MoYBO$_6$(301) surface (P2$_1$), from the bulk band edges; ML-r²SCAN; valence band maximum below the vacuum level: 8.19 eV
PbCs$_2$F$_6$(0001) surface (P$\bar{3}$m1), from the bulk band edges; ML-HSE06; valence band maximum below the vacuum level: 9.53 eV
Nb$_2$Se$_3$O$_{11}$(010) surface (P2$_1$2$_1$2), from the bulk band edges; ML-r²SCAN; valence band maximum below the vacuum level: 8.31 eV
MgCO3 (Pnma), (001) surface, from the bulk band edges; ML-r2SCAN+rVV10; valence band maximum below the vacuum level: 7.26 eV
SnCu$_2$CaO$_4$(13$\bar{2}$) surface (C2/m), from the bulk band edges; ML-HSE06; valence band maximum below the vacuum level: 5.22 eV
FeAgSe$_2$(101) surface (I$\bar{4}$2d), from the bulk band edges; ML-HSE06; valence band maximum below the vacuum level: 6.51 eV
BaAcNiF7 (P21/c), (010) surface, from the bulk band edges; ML-r2SCAN+U; valence band maximum below the vacuum level: 7.56 eV
ScNiO$_4$(10$\bar{1}$) surface (P$\bar{1}$), from the bulk band edges; ML-r2SCAN+U; valence band maximum below the vacuum level: 6.49 eV
In2GeS (I-42d), (102) surface, from the bulk band edges; ML-HSE06; valence band maximum below the vacuum level: 5.22 eV
Sn$_3$HfO$_5$(100) surface (P2$_1$/c), from the bulk band edges; ML-HSE06; valence band maximum below the vacuum level: 5.11 eV
Hg$_2$CaTe$_3$(111) surface (Cmc2$_1$), from the bulk band edges; ML-HSE06; valence band maximum below the vacuum level: 5.61 eV
SrGeOSe$_2$(001) surface (P2$_1$2$_1$2$_1$), from the bulk band edges; ML-HSE06; valence band maximum below the vacuum level: 5.83 eV
Ho$_2$OSeF$_2$(10$\bar{1}$1) surface (P6$_3$/m), from the bulk band edges; ML-HSE06 (remark: 4f levels left out); valence band maximum below the vacuum level: 6.11 eV
CaO$_2$ (calcium dioxide) (I4/mmm), (105) surface plane, from the bulk band edges; ML-HSE06; valence band maximum below the vacuum level: 5.59 eV
Gd2Mg3MoO8 (Pna21), (100) surface, from the bulk band edges; ML-r2SCAN+U; valence band maximum below the vacuum level: 4.05 eV
MgAgP$_2$O$_7$(10$\bar{2}$) surface (C2), from the bulk band edges; ML-r²SCAN; valence band maximum below the vacuum level: 7.40 eV
SrWO$_4$ (strontium tungsten oxide) (P2/c), (110) surface plane, from the bulk band edges; ML-HSE06; valence band maximum below the vacuum level: 7.78 eV
MgGdPO(102) surface (P4/nmm), from the bulk band edges; ML-r²SCAN; valence band maximum below the vacuum level: 4.32 eV
InBP$_2$(001) surface (P$\bar{4}$m2), from the bulk band edges; ML-r²SCAN; valence band maximum below the vacuum level: 4.42 eV
K$_2$TiCl$_6$ (potassium hexachlorotitanate(IV)) (Fm$\bar{3}$m), (111) surface plane, from the bulk band edges; ML-r2SCAN+rVV10; valence band maximum below the vacuum level: 7.01 eV
Ag$_2$InO$_6$As(001) surface (P$\bar{1}$), from the bulk band edges; ML-HSE06; valence band maximum below the vacuum level: 7.45 eV
Zr$_2$ZnPd$_2$F$_{14}$(100) surface (C2/m), from the bulk band edges; ML-r²SCAN; valence band maximum below the vacuum level: 8.01 eV
AgMnPO4 (P-1), (121) surface, from the bulk band edges; ML-HSE06; valence band maximum below the vacuum level: 6.94 eV
Ba2CoNbO6 (Fm-3m), (111) surface, from the bulk band edges; ML-HSE06; valence band maximum below the vacuum level: 5.43 eV